Task: estimate the ML-DFT-r2SCAN result for monoclinic Sc6SnAs2S3 [C2/m].
Answer: bulk modulus B 89 GPa

Q: What does ML-DFT-r2SCAN give for Ag4(SeO4)Te [P213]?
A: The bulk modulus B is 44 GPa.